Surrogate-model predictions

ML-predicted HSE06 predicts that Be replacing a Hf atom next to a S atom occupying an O site in monoclinic HfO2 (P21/c) has a binding energy for Be_Hf(-2) + S_O(+2) → Be_Hf–S_O(0) of 3.2 eV.